Compound, Symmetry, Case, Functional, Remark, Result
cubic HfVRhAl, F-43m, -, ML-r²SCAN, -, valence-band hole effective mass 0.46 mₑ
"cubic Ti3InN (100) deposited on tetragonal ZrO2 (001), fit 3", -, -, ML-r²SCAN+rVV10, this method failed a lab check, work of interfacial separation 2.42 J/m^2
Tl3Al on amorphous ZrO2, -, -, ML-r²SCAN, a learned potential made the glass, unrelaxed interfacial separation energy per unit area 0.83 J/m^2
Si0.93Al0.07O1.066N0.599 glass, -, -, ML-r²SCAN+rVV10, a learned potential made the glass, elastic modulus 134 GPa
interface between PdGe and AlN (10-10), -, -, ML-r²SCAN with HSE06 band edges, this method failed a lab check, Schottky barrier to the conduction band 2.91 eV
a-SiO2/uranium oxide/a-HfO2 heterostructure with an interlayer cation sheet density of 3.6×10¹⁴ cm⁻², -, -, ML-r²SCAN, a learned potential made the glass; this method failed a lab check; the HfO2 is largely crystalline, shift in threshold voltage -0.257 V
Zr11Ir4Cd9, Cmmm, -, ML-r²SCAN, -, plasma frequency ωp 2.39 eV
monoclinic C14H10O6Th, C2/m, -, ML-HSE06, -, high-frequency dielectric constant ε∞ 2.99
66TiO2-30ZrO2-4SiO2 glass (mol%), -, -, ML-r²SCAN, a learned potential made the glass, static dielectric constant 26.7
tetragonal Li2TmAuSn, P4/m, -, ML-r²SCAN, -, room-temperature resistivity 31.3 μΩ cm
La0.5Y0.5LuO3/PbZrO3 on SrSnO3(001), -, -, an ML model of a dielectric-dependent hybrid+SOC, this method failed a lab check, valence band offset of La0.5Y0.5LuO3 with respect to PbZrO3 -0.29 eV
trigonal Al2VSi2O8 (0001), P-3, from the bulk band edges, ML-HSE06, -, ionization potential 5.21 eV